Output of a DFT surrogate for materials that may not exist (not simulated directly)

Mg2InVN4 (space group I-42m), In and Mg on each other's sites, charge: 0 | ML-r²SCAN | energy cost of swapping two nearby atoms 0.3 eV
Cu8Ge3 (space group R-3c), Cu and Ge on each other's sites, charge: 0 | ML-r²SCAN | energy cost of swapping two nearby atoms 0.5 eV